Approximate values: calculated results with some random noise added.

If approximate HSE06 is used for interstitial H next to interstitial H in HfZrO4 (Pc, an ordered alloy), the resulting binding energy (positive if they attract) (between neutral defects) is 2.6 eV.
Evaluating the binding energy (positive if they attract) (between neutral defects) for a vacancy of Al next to interstitial H in zinc-blende AlAs (F-43m) (remark: v_Al–H_i can rearrange into a lower defect; v_Al can rearrange into a lower defect) with approximate HSE06 gives about 2.8 eV.
For Be on Si's site next to Ti on Si's site in 4H-SiC (P63mc), the binding energy (positive if they attract) (between neutral defects) at the approximate HSE06 level of theory is -0.02 eV.
Here the binding energy (positive if they attract) (between neutral defects) for a Bi_Ge-C_Ge pair in diamond-cubic Ge (#227) is given by approximate HSE06 as -0.08 eV.
Within approximate HSE06, the binding energy (positive if they attract) (between neutral defects) for a Ge_Ga-In_Ga pair in beta-Ga2O3 (#12) comes to about 0.13 eV.
This section concerns an In_Ge-H_i pair in diamond-cubic Ge (#227), whose binding energy (positive if they attract) (between neutral defects) in approximate HSE06 is about 1.80 eV.
Our approximate HSE06 estimate of the binding energy (positive if they attract) (between neutral defects) for a Se_As-Se_As pair in zinc blende GaAs (#216) is about -0.43 eV.
Within the approximate HSE06 approximation, the binding energy (positive if they attract) (between neutral defects) for a Ta_Hf-H_i pair in ordered Hf0.5Zr0.5O2 (#7, alloy in an ordered configuration) takes the value 2.19 eV.
Method: approximate HSE06; property: binding energy (positive if they attract) (between neutral defects); structure: a Mg_Si-P_Si pair in β-Si3N4 (#176); value: about 4.64 eV.
For F on O's site next to Ga on Sn's site in alpha-SnO (P4/nmm), the binding energy (positive if they attract) (between neutral defects) expected from approximate HSE06 is about 0.65 eV.
The entry for a Sn_Si-F_i pair in diamond cubic Si (#227) records the approximate HSE06 binding energy (positive if they attract) (between neutral defects) as -0.2 eV.
In the case of O on N's site next to Zn on Ga's site in wurtzite GaN (P63mc), the binding energy (positive if they attract) (between neutral defects) from approximate HSE06 is 3.7 eV.
Approximate HSE06 predicts the binding energy (positive if they attract) (between neutral defects) for a F_O-N_O pair in α-quartz SiO2 (remark: F_O–N_O(0) has rearranged away from the named sites; the host may rearrange around F_O(0)) to be about 5.5 eV.
